In place of calculations or measurements, all entries below give a machine-learned model's estimate of what the named method would yield. Some random noise has been added.

For reference, the estimated r2SCAN separation energy per unit area (after relaxation, impurity kept on the side that minimizes the energy) for Ir(001) bonded to ZrSiO4(100) (zircon structure) with a sheet density of 9.3e14 O atoms per cm² in between (remark: not checked against measurements) is 0.3 J/m2.
As for the In(101)/MoSi-ended A15-type Mo3Si(001) junction incorporating B impurities at 1.2e15 cm⁻² (remark: this method has passed no lab check, and failed one on pairs that react), the interfacial work of separation (both surfaces relaxed, impurity retained by the one that binds it more strongly) with estimated r2SCAN+rVV10 comes out at 1.2 J/m².
Here the relaxed work of adhesion for Cu(001) on B-ended aluminium diboride-type TiB2(0001) with Ti at 2.5 atoms per nm² trapped beneath the film (remark: not checked against measurements) is given by estimated r2SCAN as 3.1 J/m².
The estimated r2SCAN+rVV10 data give the separation energy per unit area (after relaxation, impurity kept on the side that minimizes the energy) for an overlayer of Ni(001) on X2 oxyorthosilicate-type Y2SiO5(001) with 6.2 O atoms per square nanometre at the buried interface (remark: this method failed a lab check: a work of adhesion's change between two substrates) as 1.1 J/m2.
